Neural-network predictions for known or invented materials

With ML-RPBE, we obtain for a SrPtAl11(1 0 0) slab (C2/m) a ΔE_O (RPBE) of -1.81 eV.